Rough figures, taken from calculations and perturbed at random

{"formula": "monoclinic HfO2", "case": "complex formed by a titanium-on-hafnium substitution and a zirconium-on-hafnium substitution", "xc": "approximate HSE06", "transition level above valence band (-1/-2) [eV]": 4.96}